Surrogate-model predictions

| compound | space group | system | functional | remark | result |
|---|---|---|---|---|---|
| monoclinic HfO2 | P21/c | Cu on Hf's site next to La on Hf's site | ML-predicted HSE06 | - | E_bind (energy cost of separating the pair) for Cu_{Hf}′′ + La_{Hf}′ -> (Cu_{Hf}–La_{Hf})′′′ 0.22 eV |
| garnet YAG | Ia-3d | migration of the strontium interstitial, q=+2 | estimated HSE06 | - | migration barrier 1.27 eV |
| h-boron nitride | P63/mmc | silicon–hafnium complex (Si_{B}–Hf_{B}) | surrogate HSE06 | - | E_bind (energy cost of separating the pair) for Hf_{B}× + Si_{B}× -> (Hf_{B}–Si_{B})× 1.8 eV |
| monoclinic zirconia | - | sulfur–fluorine complex (S_{O}–F_{O}) | ML-predicted HSE06 | - | E_bind (energy cost of separating the pair) for F_{O}• + S_{O}•• -> (F_{O}–S_{O})••• -0.11 eV |
| anatase titanium dioxide | I41/amd | nickel–magnesium complex (Ni_{i}–Mg_{Ti}) | ML-HSE06 | shallow levels aren't counted | (2+/0) charge transition level above the VBM 0.98 eV |
| 2H-WS2 | P63/mmc | Al on W's site next to Y on W's site | ML-HSE06 | - | E_bind (energy cost of separating the pair) for Al_{W}′ + Y_{W}× -> (Al_{W}–Y_{W})′ 0.75 eV |
| fluorite-type calcium fluoride | Fm-3m | migration of the hafnium interstitial, q=+2 | ML-estimated r²SCAN | - | migration barrier 2.13 eV |
| cubic magnesium oxide | Fm-3m | nickel–chlorine complex (Ni_{i}–Cl_{i}) | ML-estimated HSE06 | - | E_bind (energy cost of separating the pair) for p-type limit, EF = Ev -0.99 eV |
| monoclinic IGZO | P2/m | oxygen–boron complex (O_{i}–B_{In}), ordered alloy structure | surrogate HSE06 | shallow levels aren't counted | (0/2−) charge transition level above the VBM 2.79 eV |
| zinc blende ZnSe | F-43m | migration of the scandium interstitial, q=+1 | ML-predicted HSE06 | - | migration barrier 1.14 eV |
| diamond-cubic germanium | - | lithium–arsenic complex (Li_{i}–As_{Ge}) | surrogate HSE06 | shallow levels aren't counted | (2+/0) charge transition level above the VBM 0.56 eV |
| cuprite cuprous oxide | - | fluorine–fluorine complex (F_{i}–F_{O}) | ML-HSE06 | shallow levels aren't counted | (0/2−) charge transition level above the VBM 1.79 eV |